These calculated values have been blurred a little, so none is exact.

Approximate HSE06 | Sn_Si–As_Si in low quartz (SiO₂) | E_b (> 0 is attractive) for neutral pair from neutral constituents | about -0.3 eV
If you need the E_b (> 0 is attractive) for neutral pair from neutral constituents for Sn_Ge–Ga_Ge in diamond-cubic Ge (Fd3̄m, cubic), approximate HSE06 gives about -0.1 eV.
For the E_b (> 0 is attractive) for neutral pair from neutral constituents of Hᵢ–Cd_Ga in hexagonal GaN, approximate HSE06 yields 4.6 eV.
The predicted E_b (> 0 is attractive) for neutral pair from neutral constituents for Sr on La's site next to a vacancy of Al in rhombohedral LaAlO3 (R-3c) (remark: the host may rearrange around Sr_La–v_Al(0)), using approximate HSE06, is about 1.76 eV.
Property: E_b (> 0 is attractive) for neutral pair from neutral constituents; system: v_Zn–N_Te in ZnTe (zinc telluride) (F4̄3m, cubic) (remark: N_Te–v_Zn can rearrange into a lower defect); approximate HSE06 value: 0.1 eV.
Within the approximate HSE06 approximation, the E_b (> 0 is attractive) for neutral pair from neutral constituents for Mg_Ga–C_Ga in hexagonal GaN takes the value about 3.68 eV.
Entry for v_Sn–Nb_Sn in tetragonal rutile SnO₂ (remark: the host may rearrange around Nb_Sn–v_Sn(0); Nb_Sn–v_Sn can rearrange into a lower defect; v_Sn(0) can rearrange into a lower defect; the host may rearrange around v_Sn(0); v_Sn can rearrange into a lower defect): approximate HSE06 E_b (> 0 is attractive) for neutral pair from neutral constituents = 2.8 eV.
In this work, the E_b (> 0 is attractive) for neutral pair from neutral constituents for Ga_As–Be_Ga in zinc blende GaAs at the approximate HSE06 level is 1.02 eV.
The E_b (> 0 is attractive) for neutral pair from neutral constituents that approximate HSE06 assigns to N on O's site next to Ta on Hf's site in HfO2 (Pca21) is about 3.47 eV.
Approximate HSE06 puts the E_b (> 0 is attractive) for neutral pair from neutral constituents for Liᵢ–Ti_Hf in monoclinic HfO₂ (P2₁/c, monoclinic) at about 2.61 eV.
If approximate HSE06 is used for v_Ca–v_Ca in fluorite CaF₂ (remark: the host may rearrange around v_Ca–v_Ca(0); the host may rearrange around v_Ca(0)), the resulting E_b (> 0 is attractive) for neutral pair from neutral constituents is 0.49 eV.
Our approximate HSE06 estimate of the E_b (> 0 is attractive) for neutral pair from neutral constituents for Y_Zr–Hf_Zr in monoclinic ZrO₂ is -0.16 eV.
With exchange and correlation described by approximate HSE06, the E_b (> 0 is attractive) for neutral pair from neutral constituents for Zr_La–Si_La in hexagonal La₂O₃ (P3̄m1, trigonal) (remark: the host may rearrange around Si_La–Zr_La(0); a level of Zr_La(0) may be missing) is 1.52 eV.
What does approximate HSE06 give for the E_b (> 0 is attractive) for neutral pair from neutral constituents of Hᵢ–Mg_Hf in HfZrO₄ (hafnium zirconium oxide) (Pc, monoclinic, an ordered alloy) (remark: the host may rearrange around Mg_Hf(0))? about 4.62 eV.
Entry for Ge_Al–C_N in w-AlN: approximate HSE06 E_b (> 0 is attractive) for neutral pair from neutral constituents = about 5.43 eV.
The table lists the approximate HSE06 E_b (> 0 is attractive) for neutral pair from neutral constituents for Te_As–C_As in B3 AlAs as about 2.55 eV.
